Approximate values from a learned model

When the interface of K$_{0.5}$Na$_{0.5}$Ta$_{0.25}$Nb$_{0.75}$O$_{3}$ with LaScO$_{3}$, (001) orientation, at the in-plane lattice constant of BaSnO$_{3}$ is calculated with an ML model of a dielectric-dependent hybrid + spin-orbit coupling (remark: this method failed a lab check), the E$_{c}$(second layer) - E$_{c}$(first layer) is 2.91 eV. When La4Sc3C6F3 [Cmcm] is calculated with ML-r2SCAN meta-GGA, the estimated energy gap is 0.00 eV. We ran ML-r2SCAN meta-GGA on Cu$_{6}$Zn$_{2}$Al [Cmmm] and found that its estimated energy gap is 0.00 eV. We ran ML-HSE06 hybrid DFT on glassy GeMgSrO$_{x}$ (Ge:Mg:Sr = 40:32:28) (remark: a learned potential made the glass) and found that its estimated electronic band gap taking tail states into account is 4.69 eV. We ran ML-HSE06, on the structure from r2SCAN+U on FeVO$_{4}$ [Pmn2$_{1}$] and found that its electronic dielectric constant is 5.83. We ran ML-r2SCAN meta-GGA on amorphous SiO2/HfO2 with an oxide layer of 75% La and 25% V (remark: a learned potential made the glass; this method failed a lab check; the HfO2 is largely crystalline) and found that its threshold voltage shift is -0.502 V. When the $\mathrm{Br_{O}}$ defect in BaAl$_{2}$O(BO$_{3}$)$_{2}$ [R32] (optimal growth conditions for forming the defect) is calculated with ML-r2SCAN with HSE06 band edges (remark: further charges may be stable), the defect formation energy at mid-gap is 1.86 eV. We ran ML-HSE06 hybrid DFT on the (110) surface of AlSb [F-43m] (from the bulk band edges) and found that its ionisation energy is 5.19 eV.